Rough figures, taken from calculations and perturbed at random.

For reference, the approximate r2SCAN dopant energy at the interface relative to that in bulk Si0.5Ge0.5 for the Si0.5Ge0.5/Ge(001) heterojunction with an interfacial Ge or Si atom replaced by Sb (1.55×10¹⁴ per cm²) (remark: the alloy is an ordered stand-in) is about 0.12 eV.
We report the approximate HSE06 complex binding energy (Fermi energy at the conduction band edge, positive if bound) for a complex of oxygen incorporated on the arsenic sublattice and silicon incorporated on the aluminum sublattice in aluminum arsenide as about 1.23 eV.
Going by approximate r2SCAN, the migration barrier in all three dimensions for diffusion of the Ni_{Cd}-V_{Cd} complex in cadmium telluride (doubly negative, unpaired electrons: 2) should be about 1.40 eV.
The approximate HSE06 value of the metastable (0/-) acceptor level below the conduction band for a complex of calcium incorporated on the zirconium sublattice and titanium incorporated on the zirconium sublattice in monoclinic zirconia (P2_1/c) (remark: the host may rearrange around Ca_Zr–Ti_Zr(0)) is about 3.93 eV.
We consider the Si0.5Ge0.5/Ge(001) heterojunction with an interfacial Ge or Si atom replaced by Al (1.55×10¹⁴ per cm²) (remark: the alloy is an ordered stand-in), for which the approximate HSE06 site energy inside Si0.5Ge0.5 with respect to that inside Ge is 0.2 eV.
In the approximate HSE06 description of a complex of phosphorus incorporated on the sulfur sublattice and tantalum incorporated on the molybdenum sublattice in molybdenite (molybdenum disulfide) (P6_3/mmc), the (-/2-) double acceptor level above the valence band is 0.30 eV.
For the energy change on moving the impurity from the interior of InP to the interior of In0.5Al0.5As of Mg substituting for Al or In at the In0.5Al0.5As/InP(001) interface (1.43×10¹⁴ per cm²), approximate HSE06 yields -0.1 eV.
